Surrogate-model predictions

According to surrogate r2SCAN+rVV10, hexagonal Ru(10-11) on top of hexagonal Be(10-10) has a work of separation of 5.02 J/m².

At the surrogate r2SCAN+rVV10 level, rhombohedral Bi(0001) on top of wurtzite-stannite Cu2CdSiSe4(010) (remark: this method failed a lab check: work of separation) shows a work of separation of 0.33 J/m².

According to surrogate r2SCAN+rVV10, orthorhombic MoGe2(001) on top of cubic Pd3Sn(110) has a work of separation of 3.25 J/m².

According to surrogate r2SCAN+rVV10, orthorhombic YSi(001) on top of rhombohedral RbLaS2(0001) (remark: this method failed a lab check: work of separation) has a work of separation of 0.2 J/m².

According to surrogate r2SCAN+rVV10, hexagonal TaB2(0001) on top of tetragonal Mn2Au(110) has a work of separation of 4 J/m².

According to surrogate r2SCAN+rVV10, cubic ScPt3(111) on top of hexagonal BeO(0001)A (remark: this method failed a lab check: work of separation) has a work of separation of 2.41 J/m².

At the surrogate r2SCAN+rVV10 level, R-3m Ti8C5(0001) on P63/mmc Tm(0001) shows a work of separation of 3.69 J/m².

According to surrogate r2SCAN+rVV10, I4/m Nb5Te4(100) on I4/mcm Ba3SiO5(112) (remark: this method failed a lab check: work of separation) has a work of separation of 0.33 J/m².

According to surrogate r2SCAN+rVV10, cubic CoAl(110) on top of B1 TbTe(100) has a work of separation of 1.66 J/m².

According to surrogate r2SCAN+rVV10, β-Co(110) on top of 4H-CdBr2(0001) (remark: this method failed a lab check: work of separation) has a work of separation of 0.54 J/m².

According to surrogate r2SCAN+rVV10, P4/mmm CoPt(001) on R-3 Ba2BiSbO6(01-12) (remark: this method failed a lab check: work of separation) has a work of separation of 0.78 J/m².

At the surrogate r2SCAN+rVV10 level, tetragonal PaAs2(001) on top of high-temperature BaSiO3(001) (remark: this method failed a lab check: work of separation) shows a work of separation of 0.6 J/m².

At the surrogate r2SCAN+rVV10 level, tetragonal Ti3Ge(110) on top of cubic TbHg(100) shows a work of separation of 2.82 J/m².

At the surrogate r2SCAN+rVV10 level, body-centered cubic V(100) on top of cubic Xe(111) (remark: this method failed a lab check: work of separation) shows a work of separation of 0.21 J/m².

At the surrogate r2SCAN+rVV10 level, hexagonal SrPd5(10-10) on top of monoclinic Al2O3(100) (remark: this method failed a lab check: work of separation) shows a work of separation of 0.94 J/m².

According to surrogate r2SCAN+rVV10, K2NiF4-type Ba2ZrS4(001) on top of cubic Ca3BiN(100) has a work of separation of 0.96 J/m².

According to surrogate r2SCAN+rVV10, P63/m AcCl3(10-10) on P-31m CaSb2O6(11-20) has a work of separation of 0.78 J/m².

According to surrogate r2SCAN+rVV10, P4132 Mo3Al2C(110) on F-43m ZnSe(110) (remark: this method failed a lab check: work of separation) has a work of separation of 1.48 J/m².

According to surrogate r2SCAN+rVV10, body-centered cubic W(100) on top of hexagonal Zr5Ge3(10-10) has a work of separation of 4.84 J/m².

According to surrogate r2SCAN+rVV10, Fm-3m ScS(100) on I4/mmm Ba2ZrS4(001) (remark: this method failed a lab check: work of separation) has a work of separation of 0.71 J/m².

According to surrogate r2SCAN+rVV10, Fm-3m ThP(100) on P4/mmm BaNb7O9(001) has a work of separation of 1.99 J/m².

According to surrogate r2SCAN+rVV10, cubic Cu3Au(111) on top of hexagonal Tm(0001) has a work of separation of 3.33 J/m².

According to surrogate r2SCAN+rVV10, P63/mmc PdTe(10-10) on Pm-3n V3Sb(110) has a work of separation of 3.88 J/m².

At the surrogate r2SCAN+rVV10 level, tetragonal HgI2(001) on top of orthorhombic Ba5Sb4(201) shows a work of separation of 1.13 J/m².